A fitted model's guesses for materials that may not exist (not simulated directly).

ML-r2SCAN gives Sr4VNiGe6 (P3m1) a bulk modulus of 57 GPa. ML-r2SCAN predicts that La3Au4Ga4 (#71) has a plasma frequency of 3.71 eV.